Surrogate-model predictions

monoclinic MoO2(10-1)/cubic ScRh3(111) junction; ML-predicted r²SCAN+rVV10; work of separation 2.88 J/m²
tetragonal AlGaAs2(100) [zincblende (110)]/cubic CdTe(110) junction; ML-predicted r²SCAN+rVV10; work of separation 0.53 J/m²
tetragonal WSi2(101)/orthorhombic NbB(111) junction; ML-predicted r²SCAN+rVV10; work of separation 3.83 J/m²
Pnma YScO3(110) on R-3c GaF3(01-12); ML-predicted r²SCAN+rVV10; work of separation 1.83 J/m²
cubic Ir3Ge7(110)/cubic Cu(111) junction; ML-predicted r²SCAN+rVV10; work of separation 2.55 J/m²
cubic SrMg(100)/tetragonal RbN3(112) junction; ML-predicted r²SCAN+rVV10 (remark: this method failed a lab check: work of separation); work of separation 0.55 J/m²
cubic PtSn2(111)/cubic Co2FeGa(111) junction; ML-predicted r²SCAN+rVV10; work of separation 2.8 J/m²
Pm-3m YAg(110) on I41/amd GdVO4(110); ML-predicted r²SCAN+rVV10 (remark: this method failed a lab check: work of separation); work of separation 1.82 J/m²
orthorhombic BeSiN2(010)/InSe(0001) (P63/mmc) junction; ML-predicted r²SCAN+rVV10; work of separation 0.38 J/m²
cubic ZrC(100)/tetragonal Cu2ZnSnS4(001) junction; ML-predicted r²SCAN+rVV10 (remark: this method failed a lab check: work of separation); work of separation 1.45 J/m²
Cu(001) on a LaGaO3(120) substrate; ML-predicted r²SCAN+rVV10 (remark: this method failed a lab check: a work of adhesion's change between two substrates); work of separation 1.19 J/m²
cubic PdGa(111)/cubic CeO2(111) junction; ML-predicted r²SCAN+rVV10 (remark: this method failed a lab check: work of separation); work of separation 1.33 J/m²
trigonal V6C5(0001)/cubic PbSe(111) junction; ML-predicted r²SCAN+rVV10 (remark: this method failed a lab check: work of separation); work of separation 0.97 J/m²
Im-3m Cr(100) on Pm-3m LaB6(111); ML-predicted r²SCAN+rVV10; work of separation 2.07 J/m²
tetragonal Nb5Ge3(211)/tetragonal Tb2O2Te(101) junction; ML-predicted r²SCAN+rVV10 (remark: this method failed a lab check: work of separation); work of separation 1.65 J/m²
cubic TbMg(100)/cubic HfIr3(100) junction; ML-predicted r²SCAN+rVV10; work of separation 4.94 J/m²
cubic Ag(100)/orthorhombic Ag2BaSnSe4(001) junction; ML-predicted r²SCAN+rVV10 (remark: this method failed a lab check: work of separation); work of separation 0.79 J/m²
hexagonal LiPd(10-10)/tetragonal YB4(100) junction; ML-predicted r²SCAN+rVV10; work of separation 3.22 J/m²
cubic SrO(100)/triclinic HfZrO4(001) [baddeleyite (001)] junction; ML-predicted r²SCAN+rVV10; work of separation 1.59 J/m²
cubic Li2Se(111)/rhombohedral ZnGeO3(0001) junction; ML-predicted r²SCAN+rVV10; work of separation 1.09 J/m²
cubic FeNi3(100)/cubic Rh2P(111) junction; ML-predicted r²SCAN+rVV10; work of separation 3.35 J/m²
I41md TaAs(103) on R-3m YOF(0001); ML-predicted r²SCAN+rVV10 (remark: this method failed a lab check: work of separation); work of separation 0.48 J/m²
hexagonal LiNbO2(0001)/trigonal SnS2(0001) junction; ML-predicted r²SCAN+rVV10; work of separation 0.91 J/m²
Ba(110) on a BaF2(110) substrate; ML-predicted r²SCAN+rVV10 (remark: this method failed a lab check: a work of adhesion's change between two substrates); work of separation 0.52 J/m²